Sb replacing Ge (Sb_{Ge}) in LiGe₃N₄ (Pca2₁, orthorhombic) was studied in ML-r2SCAN with HSE06 band edges (remark: further charges may be stable), where its (0/+1) defect level above the top of the valence band equals 2.91 eV.
Within ML-HSE06, Al on Si's site in SiS2 (P21/c) (remark: further charges may be stable) is found to have a (0/+1) defect level above the top of the valence band of 0.35 eV.
A Ba-on-B antisite defect (Ba_{B}) in BaB₂S₄ (Cc, monoclinic) was studied in ML-HSE06 (remark: further charges may be stable), where its (0/+1) defect level above the top of the valence band equals 1.07 eV.
Within ML-r2SCAN, Ba₃Ho₂Cu₂PtO₁₀ (C2/m, monoclinic) (remark: 4f levels left out) is found to have an estimated E_gap of 1.41 eV.